Machine-learning estimates for possibly hypothetical materials (not calculations)

According to ML-DFT (r2SCAN), Y3RhMg4 in P3m1 has a luminous transmittance of a 10 nm thick film of 32.2 %.
At the ML-DFT (r2SCAN) level, Hf2V2FeNi3 in P31m shows a luminous transmittance of a 10 nm thick film of 19.4 %.